Values estimated by a neural network for real and hypothetical materials (not calculations)

Q: What does ML-DFT-r2SCAN give for La2MgSnO6 (space group P21/c)?
A: The phonon free energy F_ph(100 K) is 57 meV atom⁻¹.

Q: What does ML-DFT-r2SCAN give for Ge3HgRb2S5Se (space group I-42m, #121)?
A: The phonon free energy F_ph(100 K) is 23 meV atom⁻¹.

Task: estimate the ML-DFT-r2SCAN result for La2MgO6Si (space group P21/c, #14).
Answer: phonon free energy F_ph(100 K) 68 meV atom⁻¹

Q: What does ML-DFT-r2SCAN give for CsSO2F (space group P21/m)?
A: The phonon free energy F_ph(100 K) is 52 meV atom⁻¹.

Q: What does ML-DFT-r2SCAN give for LiGdGeW3O12 (space group P21)?
A: The phonon free energy F_ph(100 K) is 68 meV atom⁻¹.

Task: estimate the ML-r2SCAN+rVV10 result for NaS2Sm (space group R-3m, #166).
Answer: phonon free energy F_ph(100 K) 29 meV atom⁻¹

Task: estimate the ML-DFT-r2SCAN result for Sr7Hf(BO3)6 (space group C2/c).
Answer: phonon free energy F_ph(100 K) 84 meV atom⁻¹

Q: What does ML-DFT-r2SCAN give for O7Pb2Sc2 (space group Fd-3m, #227)?
A: The phonon free energy F_ph(100 K) is 58 meV atom⁻¹.

Q: What does ML-DFT-r2SCAN give for HfN2C3 (space group P-3m1)?
A: The phonon free energy F_ph(100 K) is 106 meV atom⁻¹.

Task: estimate the ML-DFT-r2SCAN result for K2BiF6 (space group P-3m1).
Answer: phonon free energy F_ph(100 K) 29 meV atom⁻¹

Task: estimate the ML-DFT-r2SCAN result for La2NaNbO6 (space group C2/m, #12).
Answer: phonon free energy F_ph(100 K) 55 meV atom⁻¹

Task: estimate the ML-r2SCAN+U+rVV10 result for F8PoRu (space group P1, #1).
Answer: phonon free energy F_ph(100 K) 48 meV atom⁻¹

Task: estimate the ML-r2SCAN+rVV10 result for CsGdHgS3 (space group Cmcm, #63).
Answer: phonon free energy F_ph(100 K) 19 meV atom⁻¹

Q: What does ML-DFT-r2SCAN give for Nd2TeSeBr2 (space group R-3m)?
A: The phonon free energy F_ph(100 K) is 12 meV atom⁻¹.

Q: What does ML-DFT-r2SCAN give for BaTiO4 (space group P21/c)?
A: The phonon free energy F_ph(100 K) is 60 meV atom⁻¹.

Q: What does ML-r2SCAN+U give for Ge4O18Si2Ti3 (space group C2/m, #12)?
A: The phonon free energy F_ph(100 K) is 85 meV atom⁻¹.

Task: estimate the ML-DFT-r2SCAN result for Fe2TiV (space group Fm-3m, #225).
Answer: phonon free energy F_ph(100 K) 38 meV atom⁻¹

Task: estimate the ML-DFT-r2SCAN result for Cd3HgO5P2Se4 (space group P2/c, #13).
Answer: phonon free energy F_ph(100 K) 49 meV atom⁻¹

Task: estimate the ML-DFT-r2SCAN result for FeMnRh2 (space group Fm-3m, #225).
Answer: phonon free energy F_ph(100 K) 32 meV atom⁻¹

Task: estimate the ML-DFT-r2SCAN result for Sc6Co16Ge7 (space group Fm-3m).
Answer: phonon free energy F_ph(100 K) 35 meV atom⁻¹

Q: What does ML-DFT-r2SCAN give for LaO6 (space group Pm-3m, #221)?
A: The phonon free energy F_ph(100 K) is 55 meV atom⁻¹.

Task: estimate the ML-DFT-r2SCAN result for Ag3F6Ni (space group P21/c, #14).
Answer: phonon free energy F_ph(100 K) 32 meV atom⁻¹

Task: estimate the ML-DFT-r2SCAN result for Gd2O6SnZn (space group R-3, #148).
Answer: phonon free energy F_ph(100 K) 54 meV atom⁻¹

Task: estimate the ML-DFT-r2SCAN result for Sn2V (space group Fddd, #70).
Answer: phonon free energy F_ph(100 K) 20 meV atom⁻¹

Q: What does ML-DFT-r2SCAN give for Ga5P3Se3 (space group Pmm2)?
A: The phonon free energy F_ph(100 K) is 35 meV atom⁻¹.

Task: estimate the ML-r2SCAN+U result for O5SmTi2 (space group Cmme, #67).
Answer: phonon free energy F_ph(100 K) 65 meV atom⁻¹

Task: estimate the ML-r2SCAN+U result for BiFeO6Sr2 (space group R-3, #148).
Answer: phonon free energy F_ph(100 K) 50 meV atom⁻¹

Q: What does ML-DFT-r2SCAN give for AlBeInSe4 (space group I-4, #82)?
A: The phonon free energy F_ph(100 K) is 35 meV atom⁻¹.

Task: estimate the ML-DFT-r2SCAN result for AsNaO4Zn (space group P21/c, #14).
Answer: phonon free energy F_ph(100 K) 64 meV atom⁻¹

Q: What does ML-DFT-r2SCAN give for Li6S4Zn (space group P63mc, #186)?
A: The phonon free energy F_ph(100 K) is 48 meV atom⁻¹.

Task: estimate the ML-r2SCAN+U+rVV10 result for Cl6I2Mn2Tl3 (space group C2/c, #15).
Answer: phonon free energy F_ph(100 K) 9 meV atom⁻¹

Task: estimate the ML-r2SCAN+rVV10 result for Gd2OSe2 (space group Pnma, #62).
Answer: phonon free energy F_ph(100 K) 28 meV atom⁻¹